At the ML-r2SCAN+rVV10 level, Tl5AmS4 (C2/m) shows a solar absorptance of an opaque sample of 70.4 %.
According to ML-r2SCAN meta-GGA, Ca7In4CuNiSn3 (Fmmm) has a solar absorptance of an opaque sample of 40.5 %.
At the ML-r2SCAN meta-GGA level, intermetallic Cs3Rh4Zn4 (I-43m) shows a solar absorptance of an opaque sample of 47.8 %.
According to ML-r2SCAN meta-GGA, Y6C2NTe3 (C2/m) has a solar absorptance of an opaque sample of 67.2 %.
At the ML-r2SCAN meta-GGA level, intermetallic Sr2Ba2AuGa (Ibam) shows a solar absorptance of an opaque sample of 42.8 %.
According to ML-r2SCAN+rVV10, Si16Bi3Te4AsSe8 (P3m1) has a solar absorptance of an opaque sample of 60.2 %.
According to ML-r2SCAN meta-GGA, Li2Al7InFe14Rh35 (P-3m1) has a solar absorptance of an opaque sample of 35.6 %.
According to ML-r2SCAN meta-GGA, intermetallic Ba4NiZn (C2/c) has a solar absorptance of an opaque sample of 43.9 %.
According to ML-r2SCAN meta-GGA, ZrMo2Si4 (Immm) has a solar absorptance of an opaque sample of 46.3 %.
At the ML-r2SCAN meta-GGA level, intermetallic Th2AgZn3 (Pmm2) shows a solar absorptance of an opaque sample of 34.1 %.
At the ML-r2SCAN meta-GGA level, MgPd2Zn (P4mm) shows a solar absorptance of an opaque sample of 29.8 %.
According to ML-r2SCAN meta-GGA, WRuZn (P4/nmm) has a solar absorptance of an opaque sample of 42.7 %.
According to ML-r2SCAN meta-GGA, intermetallic ScPtRuGa (F-43m) has a solar absorptance of an opaque sample of 46.4 %.
At the ML-r2SCAN meta-GGA level, intermetallic Y2Pt3AgPd4 (P-4m2) shows a solar absorptance of an opaque sample of 40.7 %.
According to ML-r2SCAN+rVV10, intermetallic Ba4Au3Bi8 (P-4m2) has a solar absorptance of an opaque sample of 40.7 %.
According to ML-r2SCAN meta-GGA, intermetallic Y2PtAu (P4/mmm) has a solar absorptance of an opaque sample of 36.5 %.